Properties predicted by machine learning (not simulated directly):

MgWO4·H2O (C2/c, monoclinic); ML-r2SCAN meta-GGA; average lattice thermal conductivity κL at 300 K without isotope scattering (Boltzmann transport equation, r2SCAN): 3.15 W/mK